Q: What does ML-DFT (PBEsol) give for Th3Si4B2Pd4Pt2 (Pbam, no. 55)?
A: The resistivity ρ at 300 K is 66 uOhm cm.

Q: What does ML-r2SCAN+rVV10 give for BeSnP2 (I-42d, no. 122)?
A: The hole eff. mass is 0.39 m_0.